These calculated values have been blurred a little, so none is exact.

The entry for the Ag(100)/BaSe(100) interface (remark: this method failed a lab check: a barrier's change between two metals on one substrate) records the approximate r2SCAN+rVV10 with HSE06 band edges Φ<sub>Bp</sub> as about 2.01 eV.
Within the approximate r2SCAN+rVV10 with HSE06 band edges approximation, the Φ<sub>Bp</sub> for monolayer MoSi2N4 on Ti2CCl2 (remark: this method failed a lab check: a barrier's change between two contacts, against spectra) takes the value about 0.73 eV.
The approximate r2SCAN with HSE06 band edges functional places the Φ<sub>Bp</sub> for V3Si on Si(111), with segregated Te (remark: this method failed its lab check) at about 1.08 eV.
Based on approximate r2SCAN+rVV10 with HSE06 band edges, the Φ<sub>Bp</sub> for C2/m NbAs2(10-1) on F-43m CdSe(100) (remark: this method failed a lab check: a barrier's change between two metals on one substrate) is estimated at about 1.01 eV.
Modelling ZrSi on Si(001), with segregated Au (remark: this method failed its lab check) with approximate r2SCAN with HSE06 band edges, one finds that the Φ<sub>Bp</sub> is 0.4 eV.
Checked the approximate r2SCAN+rVV10 with HSE06 band edges Φ<sub>Bp</sub> for the YIr<sub>2</sub>(100)/BiGaO<sub>3</sub>(001) interface (remark: this method failed a lab check: a barrier's change between two metals on one substrate) and got 2.44 eV.
Turning to the PtBi/β-Ga<sub>2</sub>O<sub>3</sub>(-201) contact (remark: this method failed its lab check), the approximate r2SCAN with HSE06 band edges Φ<sub>Bp</sub> amounts to 3.19 eV.
The predicted Φ<sub>Bp</sub> for HfSi2 on Si(110), with segregated P (remark: this method failed its lab check), using approximate r2SCAN with HSE06 band edges, is 0.3 eV.
For reference, the approximate r2SCAN with HSE06 band edges Φ<sub>Bp</sub> for the Au<sub>5</sub>Sn/GaN(0001) contact (remark: this method failed its lab check) is 2.38 eV.
For the valence-band offset ΔE<sub>v</sub> (hole barrier) of the a-La<sub>0.9</sub>Sc<sub>0.1</sub>O<sub>1.5</sub>/Ga<sub>2</sub>AsP interface (remark: a learned potential made the glass; this method failed its lab check), approximate r2SCAN with hybrid band edges yields 2.1 eV.
If you need the Φ<sub>Bp</sub> for the TbAs(100)/LaOBr(001) interface (remark: this method failed a lab check: a barrier's change between two metals on one substrate; 4f levels left out), approximate r2SCAN+rVV10 with HSE06 band edges gives about 3.7 eV.
